| Crystal | Theory | ρ [g/cm^3] |
|---|---|---|
| a-Te-Si-Ga (35 at.% Si and 23 at.% Ga, balance Te) | an ML model of a learned potential | 4.41 |
| a-Te-Ge-Si (27 at.% Ge and 15 at.% Si, balance Te) | an ML model of a learned potential | 4.84 |
| amorphous Si78La12Mg10 oxide | an ML model of a learned potential | 2.77 |
| a-AlSiON (21.3 at.% Al, 16.7 at.% Si, 55.2 at.% O and 6.8 at.% N) | an ML model of a learned potential | 2.67 |
| a-Ga-As-Se-Si (33 at.% As, 12 at.% Se and 6 at.% Si, balance Ga) | an ML model of a learned potential | 4.70 |
| amorphous Ge90La10 oxynitride with 37% N | an ML model of a learned potential | 4.28 |
| a-Ge-Se-Sb (37 at.% Se and 21 at.% Sb, balance Ge) | an ML model of a learned potential | 5.02 |
| a-SiAlYON (20.5 at.% Si, 14.3 at.% Al, 3.9 at.% Y, 47.9 at.% O and 13.5 at.% N) | an ML model of a learned potential | 2.97 |
| a-Te-Si-Ga-Sb (14 at.% Si, 11 at.% Ga and 10 at.% Sb, balance Te) | an ML model of a learned potential | 4.99 |
| amorphous Te74Ta26 oxynitride with 36% N | an ML model of a learned potential | 5.39 |
| amorphous germanium tantalum oxide (Ge0.77Ta0.23O2.115) | an ML model of a learned potential | 4.11 |
| a-S-Ga-Te-Ge-As (16 at.% Ga, 15 at.% Te, 13 at.% Ge and 6 at.% As, balance S) | an ML model of a learned potential | 3.65 |
| a-TiSiON (18 at.% Ti, 17.3 at.% Si, 53.1 at.% O and 11.7 at.% N) | an ML model of a learned potential | 3.24 |
| amorphous lanthanum aluminum silicon oxide (La0.5Al0.36Si0.14O1.57) | an ML model of a learned potential | 4.75 |
| a-Si-Ge-Se-Ga (29 at.% Ge, 15 at.% Se and 12 at.% Ga, balance Si) | an ML model of a learned potential | 4.22 |
| amorphous Ge20Sb6Ga6Se47Te21 | an ML model of a learned potential | 4.69 |
| a-S-Se-As (15 at.% Se and 12 at.% As, balance S) | an ML model of a learned potential | 2.57 |
| amorphous Se44La36Y20 oxide | an ML model of a learned potential | 4.92 |
| a-GeTaAlON (23.84 at.% Ge, 10.52 at.% Ta, 0.7 at.% Al, 44.81 at.% O and 20.13 at.% N) | an ML model of a learned potential | 5.10 |
| a-GeAlON (26.4 at.% Ge, 11.8 at.% Al, 44.5 at.% O and 17.3 at.% N) | an ML model of a learned potential | 3.64 |
| a-Si-Se-S-Ga (41 at.% Se, 8 at.% S and 4 at.% Ga, balance Si) | an ML model of a learned potential | 3.20 |
| Ti23.4Ca10.7Al7O40.6N18.3 glass | an ML model of a learned potential | 3.93 |
| a-SiLaON (28.7 at.% Si, 9.6 at.% La, 41.3 at.% O and 20.4 at.% N) | an ML model of a learned potential | 3.75 |
| a-SiLaAlON (15.9 at.% Si, 12.5 at.% La, 9.5 at.% Al, 57.2 at.% O and 5 at.% N) | an ML model of a learned potential | 4.03 |